compound & symmetry & system & functional & remark & result \\
\hline
NdCuS2 & P21/c & Tb on Cu's site & ML-HSE06 & further charges may be stable; 4f levels left out & transition level ε(+/0) measured from the VBM 1.9 eV \\
hexagonal K2PoSi3O9 & P6_3/m, hexagonal & potassium-site vacancy & ML-DD-RSH-CAM & further charges may be stable & transition level ε(0/−) measured from the VBM 1.7 eV \\